Learned estimates of DFT results.

BaSbSeSF in C2/m was studied in ML-GW (G₀W₀@r²SCAN), where its estimated band gap equals 2.17 eV. Within ML-HSE06+D3, Si$_{2}$Se$_{3}$ in R$\bar{3}$m is found to have an estimated band gap of 0.00 eV. Within ML-DD-RSH-CAM with spin-orbit coupling, Ca2LaRuO6 in P-1 is found to have an estimated band gap of 3.40 eV. Within ML-HSE06, SrMg2MnH8 in P-3m1 is found to have an estimated band gap of 2.44 eV. Within ML-HSE06, MgGa2GeN4 in C2 is found to have an estimated band gap of 3.35 eV. V$_{5}$Se$_{4}$S$_{4}$ in Pmmn was studied in ML-HSE06, where its estimated band gap equals 0.09 eV. Ba5O8 in R-3m was studied in ML-HSE06, where its estimated band gap equals 3.49 eV. BaZr(AsO$_{4}$)$_{2}$ in C2/m was studied in ML-HSE06, where its estimated band gap equals 5.74 eV. Within ML-HSE06, Sr2Ca2Hf3Te5S5 in P212121 is found to have an estimated band gap of 1.10 eV. Within ML-HSE06, LaWO$_{4}$Br in Pnma is found to have an estimated band gap of 3.77 eV. Cs$_{7}$NbIn$_{3}$As$_{5}$ (cesium niobium indium arsenide) in P$\bar{1}$ was studied in ML-HSE06, where its estimated band gap equals 1.40 eV. Ti$_{15}$O$_{14}$N$_{7}$ in P$\bar{3}$ was studied in ML-HSE06, where its estimated band gap equals 0.00 eV.